{"formula": "melt-quenched amorphous Ge0.5Ga0.35Sn0.15O1.825", "xc": "ML-r²SCAN", "remark": "a learned potential made the glass", "static dielectric constant": 9.6}
{"formula": "amorphous Zn63Mg22In10Zr5 oxide", "xc": "ML-r²SCAN", "remark": "a learned potential made the glass", "static dielectric constant": 12.9}
{"formula": "amorphous Ti84Pb16 oxide", "xc": "ML-r²SCAN", "remark": "a learned potential made the glass", "static dielectric constant": 32.1}
{"formula": "melt-quenched amorphous Te0.6Zn0.4O1.6", "xc": "ML-r²SCAN", "remark": "a learned potential made the glass", "static dielectric constant": 17.0}
{"formula": "melt-quenched amorphous hafnium aluminum oxynitride (Al/(Hf+Al) = 0.17, N/(N+O) = 0.06)", "xc": "ML-r²SCAN", "remark": "a learned potential made the glass", "static dielectric constant": 18.3}
{"formula": "melt-quenched amorphous Si0.27Se0.46S0.27", "xc": "ML-r²SCAN", "remark": "a learned potential made the glass", "static dielectric constant": 5.29}
{"formula": "amorphous Ti88Ir12 oxide", "xc": "ML-r²SCAN", "remark": "a learned potential made the glass", "static dielectric constant": 30.4}
{"formula": "melt-quenched amorphous Ge0.51Se0.36S0.13", "xc": "ML-r²SCAN", "remark": "a learned potential made the glass", "static dielectric constant": 19.8}
{"formula": "amorphous Zr50Fe30Hf15Sr5 oxide", "xc": "ML-r²SCAN", "remark": "a learned potential made the glass", "static dielectric constant": 20.4}
{"formula": "amorphous W59Mo41 oxynitride with 28% N", "xc": "ML-r²SCAN", "remark": "a learned potential made the glass", "static dielectric constant": 15.2}
{"formula": "melt-quenched amorphous P0.31Te0.07Se0.62", "xc": "ML-r²SCAN", "remark": "a learned potential made the glass", "static dielectric constant": 11.4}
{"formula": "melt-quenched amorphous In0.04Si0.13Se0.83", "xc": "ML-r²SCAN", "remark": "a learned potential made the glass", "static dielectric constant": 8.1}
{"formula": "melt-quenched amorphous Hf0.5La0.22Y0.15Si0.13O1.815", "xc": "ML-r²SCAN", "remark": "a learned potential made the glass", "static dielectric constant": 18.2}
{"formula": "melt-quenched amorphous hafnium oxynitride (N/(N+O) = 0.59)", "xc": "ML-r²SCAN", "remark": "a learned potential made the glass", "static dielectric constant": 25.8}
{"formula": "melt-quenched amorphous Pt0.27Si0.35Te0.21S0.17", "xc": "ML-r²SCAN", "remark": "a learned potential made the glass", "static dielectric constant": 12.9}
{"formula": "melt-quenched amorphous Si0.72Nb0.22Zr0.03Ti0.03O2.11", "xc": "ML-r²SCAN", "remark": "a learned potential made the glass", "static dielectric constant": 6.04}
{"formula": "amorphous Lu43Hf35Si11La11 oxide", "xc": "ML-r²SCAN", "remark": "a learned potential made the glass", "static dielectric constant": 16.1}
{"formula": "melt-quenched amorphous Ta0.71Ti0.22Ba0.07O2.285", "xc": "ML-r²SCAN", "remark": "a learned potential made the glass", "static dielectric constant": 20.6}
{"formula": "melt-quenched amorphous Sn0.59Ta0.27Hf0.14O2.135", "xc": "ML-r²SCAN", "remark": "a learned potential made the glass", "static dielectric constant": 16.0}
{"formula": "melt-quenched amorphous Ge0.11Te0.3Se0.59", "xc": "ML-r²SCAN", "remark": "a learned potential made the glass", "static dielectric constant": 15.8}
{"formula": "amorphous Zr58Al42 oxynitride with 43% N", "xc": "ML-r²SCAN", "remark": "a learned potential made the glass", "static dielectric constant": 20.7}
{"formula": "melt-quenched amorphous Au0.22Zr0.16Se0.62", "xc": "ML-r²SCAN", "remark": "a learned potential made the glass", "static dielectric constant": 19.0}
{"formula": "amorphous Ga77Ge23 oxide", "xc": "ML-r²SCAN", "remark": "a learned potential made the glass", "static dielectric constant": 10.5}
{"formula": "melt-quenched amorphous Hf0.76Y0.24O1.88", "xc": "ML-r²SCAN", "remark": "a learned potential made the glass", "static dielectric constant": 19.3}
{"formula": "amorphous Al52Ti28B20 oxide", "xc": "ML-r²SCAN", "remark": "a learned potential made the glass", "static dielectric constant": 11.1}
{"formula": "amorphous Hf56Y26Al14Ti4 oxide", "xc": "ML-r²SCAN", "remark": "a learned potential made the glass", "static dielectric constant": 18.3}
{"formula": "melt-quenched amorphous Hf0.57Mg0.21Nb0.12W0.1O1.95", "xc": "ML-r²SCAN", "remark": "a learned potential made the glass", "static dielectric constant": 17.4}
{"formula": "melt-quenched amorphous Ga0.44Si0.42Sn0.14O1.78", "xc": "ML-r²SCAN", "remark": "a learned potential made the glass", "static dielectric constant": 7.7}
{"formula": "melt-quenched amorphous Sb0.05P0.21Te0.55Se0.19", "xc": "ML-r²SCAN", "remark": "a learned potential made the glass", "static dielectric constant": 27.1}
{"formula": "melt-quenched amorphous La0.47Ba0.27Al0.26O1.365", "xc": "ML-r²SCAN", "remark": "a learned potential made the glass", "static dielectric constant": 18.6}
{"formula": "melt-quenched amorphous Zr0.66Ta0.34O2.17", "xc": "ML-r²SCAN", "remark": "a learned potential made the glass", "static dielectric constant": 22.4}
{"formula": "amorphous Ta47Na31Hf22 oxide", "xc": "ML-r²SCAN", "remark": "a learned potential made the glass", "static dielectric constant": 15.4}